Calculated results with some random noise added

Compound  Space group  System  Method  Remark  Result
bromellite (BeO)  -  complex of Be-site B and O-site F  approximate HSE  B_Be–F_O can rearrange into a lower defect  binding energy E_b for B_Be′ + F_O′ -> (B_Be–F_O)′′ (positive means attraction) 2.14 eV
HfO2  Pca21  interstitial O  approximate HSE  -  E(0/2−) - E_VBM 2.36 eV
c-BN  -  complex of B-site Mg and the N vacancy  approximate HSE  v_N can rearrange into a lower defect  binding energy E_b for neutral pair from neutral constituents (positive means attraction) 7.18 eV
w-AlN  -  complex of N-site S and Al-site Zn  approximate HSE  at or just beyond a band edge in HSE06  E(0/1−) - E_VBM 5.7 eV
wurtzite GaN  P63mc  P on N's site next to Sc on Ga's site  approximate HSE  -  binding energy E_b for P_N^{×} + Sc_Ga^{×} -> (P_N–Sc_Ga)^{×} (positive means attraction) -0.73 eV
monoclinic O2Zr  -  complex of O-site Cl and the O vacancy  approximate HSE  -  binding energy E_b for neutral pair from neutral constituents (positive means attraction) 0.51 eV
α-Al2O3  #167  complex of Al-site Si and Al-site Ti  approximate HSE  -  binding energy E_b for Si_Al′ + Ti_Al′ -> (Si_Al–Ti_Al)′′ (positive means attraction) 0.2 eV
hexagonal La2O3  #164  complex of La-site Hf and an O interstitial  approximate HSE  the host may rearrange around Hf_La–O_i(-3)  E(1−/3−) - E_VBM 4.97 eV
Pt  #225  vacancy-assisted diffusion of substitutional Zr on Pt sites, fcc  approximate r²SCAN  -  3D migration barrier 1.76 eV
4H-CSi  -  C-site S  approximate HSE  -  E(1+/0) - E_VBM 2.56 eV
AsB  #216  interstitial H (H_i) diffusion, zinc-blende, singly negative  approximate r²SCAN  -  3D migration barrier 1.02 eV
bixbyite In2O3  -  complex of In-site Mo and O-site N  approximate HSE  -  E(2+/1+) - E_VBM 2.33 eV